- (011) Y2CaS4 surface in Pnma, from the bulk band edges: ML-HSE06 hybrid DFT ionization potential 6.38 eV
- Ba2NbWN5 in Cmc21, (100) surface, from the bulk band edges: ML-HSE06 hybrid DFT ionization potential 4.49 eV